Surrogate-model predictions

When Sr2Ru3O10 (100) (C2/m) covered by Pt (110) (Fm-3m) is calculated with ML-estimated r²SCAN+rVV10, the work of interfacial separation is 1.86 J m-2.